Machine-learning estimates, not calculations

Calculations on substitutional As on the O sublattice next to Li in place of one Zr atom in monoclinic ZrO2 (space group P21/c) with surrogate HSE06 yield a binding energy (positive if they attract) (As_O(+1) + Li_Zr(-3) → As_O–Li_Zr(-2)) of 1.93 eV.
With estimated HSE06, we obtain for a Sn substitutional on C neighboring a vanadium substitutional on Si in 4H-silicon carbide (space group P63mc) a pairing energy (Sn_C (q = 0) + vanadium_Si (q = 0) ⇌ (Sn_C-vanadium_Si) (q = 0), isolated defects minus complex) of 0.94 eV.
Calculations on the nearest-neighbour pair of the Li-on-Ga substitution and substitutional O on the Ga site in beta-Ga2O3 (space group C2/m) with ML-predicted HSE06 yield a binding energy (Fermi level at the host's own trapped hole's level) of 0.71 eV.
Calculations on the 1NN complex of Mg substituting for Si with the N_i defect in β-Si3N4 with estimated HSE06 yield a charge-conserving binding energy for Mg_Si(0) + N_i(+1) → Mg_Si–N_i(+1) of 2.56 eV.
Calculations on the Al-on-Hf substitution and substitutional Be on the Hf site on neighbouring sites in HfO2 (space group Pca21) with ML-predicted HSE06 yield a stabilization energy of the pair in Al_Hf(-1) + Be_Hf(0) → Al_Hf–Be_Hf(-1) of 1.17 eV.
Calculations on the Ta_Al-Cu_i complex in α-Al2O3 with ML-HSE06 yield a fixed-charge binding energy for Ta_Al(+2) + Cu_i(+2) → Ta_Al–Cu_i(+4) of -1.32 eV.
With ML-estimated HSE06, we obtain for Mg occupying one Al site in the first coordination shell of Sn at a site normally held by Al in rhombohedral LaAlO3 a fixed-charge binding energy (q = +2) of 0.02 eV.
With estimated r2SCAN, we obtain for Sc atom at an interstitial site, q = +3 in anatase TiO2 a migration barrier of 1.18 eV.
With ML-HSE06, we obtain for Cr migration by the interstitial mechanism in SiGe (space group F-43m) (ordered zinc-blende, charge +2) an energy barrier for diffusion (excluding formation) of 0.79 eV.
With ML-HSE06, we obtain for Sn on Al's site next to Zn on Al's site in wurtzite AlN a binding energy (positive if they attract) (between neutral defects) of 4.39 eV.
With ML-HSE06, we obtain for Si atom at an interstitial site carrying total charge +4 in SnO (tetragonal) a migration barrier of 1.51 eV.
Calculations on Ge on Si's site next to Pt on Si's site in diamond cubic Si (space group Fd-3m) with surrogate HSE06 yield a binding energy (positive if they attract) (Ge_Si(0) + Pt_Si(+1) → Ge_Si–Pt_Si(+1)) of 0.06 eV.